Rough figures, taken from calculations and perturbed at random

At the approximate HSE06 level, the Li_i defect immediately neighbouring C occupying one N site in hexagonal GaN shows a ε(+1/0) referenced to the valence band edge of 0.21 eV.
According to approximate HSE06, a complex of a N atom occupying an O site and a Zn_Ga substitution in β-Ga2O3 (space group C2/m) has a ε(+3/+2) referenced to the valence band edge of 1.1 eV.
According to approximate HSE06, Ge on the Al site next to La at an Al site in α-Al2O3 (space group R-3c) has a transition level above valence band (+1/-1) of 5.57 eV.
At the approximate HSE06 level, the Si_Hf-F_i complex in monoclinic HfO2 (remark: the host may rearrange around Si_Hf–F_i(0); Si_Hf–F_i can rearrange into a lower defect) shows a ε(0/-1) − E_V of 1.33 eV.